Estimates for ideal, clean interfaces

{"formula": "Pm3̄m ScAl₃(110) on a F4̄3m ScAuSn(110) substrate", "xc": "estimated r2SCAN+rVV10", "remark": "this method failed a lab check: work of separation", "W_sep [J/m²]": 2.2}
{"formula": "P6₃mc MoN(101̄1) on an I4/m Zr₅Te₄(100) substrate", "xc": "estimated r2SCAN+rVV10", "W_sep [J/m²]": 1.3}